{"compound": "C3 Ga4", "space_group": "P42nm", "method": "ML-r2SCAN, without spin-orbit coupling, over all directions", "effective mass of electrons [m_e]": 0.269}
{"compound": "La1 O6 Sc1 Te1", "space_group": "P-31c", "method": "ML-r2SCAN", "effective mass of electrons [m_e]": 1.03}
{"compound": "ordered Cd0.5Mg0.5Se", "space_group": "P3m1", "method": "ML-r2SCAN", "effective mass of electrons [m_e]": 0.165}
{"compound": "CuAmO2", "space_group": "R-3m", "method": "ML-r2SCAN+U", "effective mass of electrons [m_e]": 3.8}
{"compound": "Ge3 Nd16 O24 Se6", "space_group": "Cm", "method": "ML-r2SCAN", "effective mass of electrons [m_e]": 0.86}
{"compound": "Sr2CaFe3O6", "space_group": "P2/c", "method": "ML-r2SCAN", "effective mass of electrons [m_e]": 0.66}
{"compound": "Al1 Cd2 Mn1 O5", "space_group": "Ima2", "method": "ML-HSE06", "effective mass of electrons [m_e]": 0.45}
{"compound": "AgCoF7", "space_group": "Imma", "method": "ML-r2SCAN+U", "effective mass of electrons [m_e]": 2.44}
{"compound": "F6 Hg1 Mn2", "space_group": "C2/c", "method": "ML-r2SCAN", "effective mass of electrons [m_e]": 0.60}
{"compound": "Hg1 O6 U2", "space_group": "Imma", "method": "ML-r2SCAN+U", "effective mass of electrons [m_e]": 8.4}
{"compound": "C6H13AlO3", "space_group": "P1", "method": "ML-r2SCAN+rVV10", "effective mass of electrons [m_e]": 2.13}
{"compound": "Cl1 H14 N10 O6 P7 Sm1", "space_group": "P-1", "method": "ML-r2SCAN+rVV10", "effective mass of electrons [m_e]": 4.1}